a-Zr$_{0.7}$Lu$_{0.3}$O$_{1.13}$N$_{0.48}$ on GaN
functional: ML-r2SCAN with hybrid band edges
remark: a learned potential made the glass; this method failed a lab check
conduction band discontinuity (Zr$_{0.7}$Lu$_{0.3}$O$_{1.13}$N$_{0.48}$ relative to GaN): 0.78 eV

orthorhombic Rb$_2$PtS$_2$ (Immm, #71)
functional: ML-r2SCAN+rVV10
shear modulus: 20.7 GPa

MnAs4 (I4/m)
functional: ML-r2SCAN meta-GGA
K$_0$: 53 GPa

Sr2RhN3Ga4 (P-4m2)
functional: ML-r2SCAN meta-GGA
Drude plasma frequency: 3.62 eV

tetragonal Pr$_{10}$TiBe$_{12}$Sn$_6$ (I4/mmm, #139)
functional: ML-r2SCAN meta-GGA
Drude plasma frequency: 1.96 eV

a-Al$_{0.9}$Nd$_{0.1}$O$_{1.5}$ on GaN
functional: ML-r2SCAN with hybrid band edges
remark: a learned potential made the glass; this method failed a lab check; 4f levels left out
conduction band discontinuity (Al$_{0.9}$Nd$_{0.1}$O$_{1.5}$ relative to GaN): 2.48 eV

GaAs$_{1-x}$P$_x$ (x = 0.0625)/In$_{0.125}$Al$_{0.5625}$Ga$_{0.3125}$As$_{0.625}$P$_{0.375}$, (001) orientation, at the in-plane lattice constant of GaAs
functional: ML-HSE06 + SOC
remark: this method failed a lab check
CBO (In$_{0.125}$Al$_{0.5625}$Ga$_{0.3125}$As$_{0.625}$P$_{0.375}$ − GaAs$_{0.9375}$P$_{0.0625}$): 0.17 eV

a-Ge$_{47}$Si$_{24}$Se$_{29}$ (at.%)
functional: ML-r2SCAN+rVV10
remark: a learned potential made the glass
energy of formation: -0.01 eV per atom

TlSr3RhO6 (R-3c), (11-23) surface
functional: ML-RPBE
DFT-RPBE adsorption energy E$_{ads}$ of N: 1.11 eV

triclinic C$_{18}$H$_{20}$MnN$_4$O$_6$Se$_2$ (P-1, #2)
functional: ML-r2SCAN+rVV10
estimated E$_g$: 1.33 eV

orthorhombic BaTbCa$_4$ (Immm, #71)
functional: ML-r2SCAN meta-GGA
formation enthalpy: 0.08 eV per atom

hexagonal Ca$_3$BiN (P6$_3$/mmc, #194), neutral N vacancy, μ_N at the N-rich limit
functional: ML-r2SCAN meta-GGA
E$_{form}$: 3.64 eV

Rh(001) on ScPO4(100) (zircon structure)
functional: ML-r2SCAN+rVV10 with HSE06 band edges
Φ$_{Bn}$: 2.53 eV

ZrTe$_5$(021)/AgGaTe$_2$(110) junction, coincidence cell 2
functional: ML-r2SCAN+rVV10
remark: this method failed a lab check
work of interfacial separation: 0.21 J/m^2

O in Au at 650 K
functional: ML-r2SCAN meta-GGA
ΔG$_{seg}$ (bulk → GB): -0.37 eV

Ti (P63/mmc), dilute Au solute
functional: ML-r2SCAN meta-GGA
ΔH$_{sol}$ (elemental solute reference): -0.86 eV

a-SiO$_2$–CaO–Na$_2$O–MgO (64.2 mol% SiO$_2$, 20.3 mol% CaO, 7 mol% Na$_2$O, 8.6 mol% MgO)
functional: ML-r2SCAN meta-GGA
remark: a learned potential made the glass
static relative permittivity ε$_r$: 6.63

tetragonal K$_3$SiF$_7$ (P4/mbm, #127)
functional: ML-HSE06 hybrid DFT
estimated E$_g$: 8.52 eV

SrZrO3/PbSnO3 on KTaO3(001)
functional: an ML model of a dielectric-dependent hybrid + SOC
remark: this method failed a lab check
CBO (PbSnO$_3$ − SrZrO$_3$): -1.81 eV

cubic BiAg$_2$O$_4$ (Fd-3m, #227)
functional: ML-r2SCAN+U
formation enthalpy: -0.51 eV per atom

amorphous SiO$_2$/HfO$_2$ gate stack with 50% B–50% Mg oxide dipole layer
functional: ML-r2SCAN meta-GGA
remark: a learned potential made the glass; this method failed a lab check; the HfO2 is largely crystalline
V$_{th}$ shift: -0.281 V

monoclinic Sr$_4$P$_2$BrCl (P2/m, #10)
functional: ML-r2SCAN+rVV10
average electron effective mass: 0.46 m_0

monoclinic YCo$_9$Sn$_2$(100) surface (P2$_1$/c, #14)
functional: ML-RPBE
ΔE$_{ads}$(NH) at the RPBE level: -0.43 eV

trigonal Ru$_3$ZrAs$_2$P$_2$ (P3m1, #156)
functional: ML-r2SCAN meta-GGA
formation enthalpy: -0.72 eV per atom

KTaO$_3$/YGaO$_3$, (001) orientation, at the in-plane lattice constant of Ba$_{0.5}$Ca$_{0.5}$ZrO$_3$
functional: an ML model of a dielectric-dependent hybrid + SOC
remark: this method failed a lab check
CBO (YGaO$_3$ − KTaO$_3$): 1.48 eV

La4IrAu (P21/m), (201) surface
functional: ML-DFT (PBEsol)
surface energy: 0.80 J/m^2

a-SnO$_2$–GeO$_2$–Bi$_2$O$_3$ (50.8 mol% SnO$_2$, 38.7 mol% GeO$_2$, 10.5 mol% Bi$_2$O$_3$)
functional: ML-r2SCAN+rVV10
remark: a learned potential made the glass
energy of formation: -1.67 eV per atom

monoclinic CaZnGe$_{25}$TeN$_{36}$ (P2$_1$/m, #11), Ca vacancy
functional: ML-HSE06 hybrid DFT
remark: further charges may be stable
(0/−) acceptor level above the valence band: 0.55 eV

crystalline NbPtN2 on amorphous Al2O3
functional: ML-r2SCAN meta-GGA
remark: a learned potential made the glass
W$_{sep}$ (unrelaxed): 1.54 J/m^2

Mg5TeSe4 (I-4)
functional: ML-HSEsol
formation enthalpy: -1.33 eV per atom

monoclinic Li2ZrGeS4 (P2/m, No. 10)
functional: ML-r2SCAN meta-GGA
average electron effective mass: 0.52 m_0

monoclinic Hf$_3$Al$_2$Ga$_{24}$Fe$_4$Co$_6$ (C2/m, #12)
functional: ML-r2SCAN meta-GGA
estimated E$_g$: 0.00 eV